compound  functional  remark  work per unit area to separate the interface into two free surfaces [J m-2]
hexagonal Ti$_{5}$Si$_{3}$(10$\bar{1}$0) on a CsCl-type NdCd(110) substrate  ML-r²SCAN+rVV10  this method failed a lab check  2.75